At the ML-r2SCAN meta-GGA level, amorphous As74Ta26 oxynitride with 12% N (remark: a learned potential made the glass) shows an energy of formation of -2.0 eV/atom. According to ML-r2SCAN meta-GGA, amorphous Ti56Si26Y18 oxide (remark: a learned potential made the glass) has an energy of formation of -3.1 eV/atom. According to ML-r2SCAN+D3, amorphous Te0.69As0.22Ga0.09 (remark: a learned potential made the glass) has an energy of formation of 0.0 eV/atom. At the ML-r2SCAN meta-GGA level, amorphous Al0.55Y0.33Si0.12O1.56 (remark: a learned potential made the glass) shows an energy of formation of -3.3 eV/atom. At the ML-r2SCAN+D3 level, amorphous As53Ga9S38 (remark: a learned potential made the glass) shows an energy of formation of -0.1 eV/atom. According to ML-r2SCAN+D3, amorphous Se0.72As0.28 (remark: a learned potential made the glass) has an energy of formation of 0.0 eV/atom. At the ML-r2SCAN meta-GGA level, amorphous aluminum titanium oxynitride (Al0.8Ti0.2O1.204N0.264) (remark: a learned potential made the glass) shows an energy of formation of -2.7 eV/atom. At the ML-r2SCAN+D3 level, amorphous Ge0.46Se0.23Sb0.21Te0.1 (remark: a learned potential made the glass) shows an energy of formation of 0.0 eV/atom. At the ML-r2SCAN+D3 level, amorphous As23Sb19Te58 (remark: a learned potential made the glass) shows an energy of formation of 0.1 eV/atom. At the ML-r2SCAN meta-GGA level, amorphous Sc0.43Si0.28Al0.29O1.64 (remark: a learned potential made the glass) shows an energy of formation of -3.3 eV/atom. According to ML-r2SCAN+D3, amorphous Ge25As24S25Se26 (remark: a learned potential made the glass) has an energy of formation of -0.1 eV/atom. At the ML-r2SCAN+D3 level, amorphous Ga4Ta7Se80Ge9 (remark: a learned potential made the glass) shows an energy of formation of -0.2 eV/atom. At the ML-r2SCAN meta-GGA level, amorphous silicon magnesium oxynitride (Si0.79Mg0.21O0.99N0.533) (remark: a learned potential made the glass) shows an energy of formation of -2.2 eV/atom. At the ML-r2SCAN+D3 level, amorphous As0.43S0.42Ga0.09Ge0.06 (remark: a learned potential made the glass) shows an energy of formation of -0.2 eV/atom. At the ML-r2SCAN meta-GGA level, amorphous Sc44Si38Y18 oxynitride with 17% N (remark: a learned potential made the glass) shows an energy of formation of -3.1 eV/atom. At the ML-r2SCAN meta-GGA level, amorphous Si0.8Al0.14Ti0.06O1.93 (remark: a learned potential made the glass) shows an energy of formation of -2.9 eV/atom. According to ML-r2SCAN meta-GGA, amorphous aluminum oxynitride (AlO1.072N0.285) (remark: a learned potential made the glass) has an energy of formation of -2.6 eV/atom. According to ML-r2SCAN meta-GGA, amorphous Ge0.59Mg0.35La0.06O1.62 (remark: a learned potential made the glass) has an energy of formation of -2.5 eV/atom. According to ML-r2SCAN meta-GGA, amorphous silicon yttrium lanthanum oxynitride (Si0.7Y0.22La0.08O0.984N0.578) (remark: a learned potential made the glass) has an energy of formation of -2.4 eV/atom. At the ML-r2SCAN meta-GGA level, amorphous silicon magnesium titanium oxynitride (Si0.6Mg0.34Ti0.06O0.847N0.542) (remark: a learned potential made the glass) shows an energy of formation of -2.2 eV/atom. At the ML-r2SCAN meta-GGA level, amorphous silicon yttrium oxynitride (Si0.64Y0.36O1.416N0.27) (remark: a learned potential made the glass) shows an energy of formation of -2.9 eV/atom. At the ML-r2SCAN meta-GGA level, amorphous As53La41Sc6 oxide (remark: a learned potential made the glass) shows an energy of formation of -2.8 eV/atom. At the ML-r2SCAN meta-GGA level, amorphous silicon lanthanum scandium oxynitride (Si0.38La0.35Sc0.27O1.029N0.441) (remark: a learned potential made the glass) shows an energy of formation of -2.8 eV/atom. At the ML-r2SCAN+D3 level, amorphous As30Sb70 (remark: a learned potential made the glass) shows an energy of formation of 0.0 eV/atom. At the ML-r2SCAN+D3 level, amorphous Te0.62Si0.27Ge0.11 (remark: a learned potential made the glass) shows an energy of formation of 0.0 eV/atom. At the ML-r2SCAN+D3 level, amorphous Se0.69Ge0.2Si0.11 (remark: a learned potential made the glass) shows an energy of formation of -0.2 eV/atom. According to ML-r2SCAN meta-GGA, amorphous Si0.69Sr0.2Al0.11O1.75 (remark: a learned potential made the glass) has an energy of formation of -3.0 eV/atom. At the ML-r2SCAN meta-GGA level, amorphous silicon tantalum oxynitride (Si0.72Ta0.28O1.953N0.125) (remark: a learned potential made the glass) shows an energy of formation of -2.8 eV/atom. According to ML-r2SCAN+D3, amorphous Si0.4S0.3Ge0.15As0.15 (remark: a learned potential made the glass) has an energy of formation of -0.2 eV/atom. According to ML-r2SCAN meta-GGA, amorphous Y0.44Ta0.38Sr0.18O1.79 (remark: a learned potential made the glass) has an energy of formation of -3.3 eV/atom. According to ML-r2SCAN+D3, amorphous Ge0.44S0.28Si0.15Ga0.13 (remark: a learned potential made the glass) has an energy of formation of -0.2 eV/atom. At the ML-r2SCAN meta-GGA level, amorphous germanium yttrium oxynitride (Ge0.85Y0.15O1.757N0.112) (remark: a learned potential made the glass) shows an energy of formation of -2.2 eV/atom.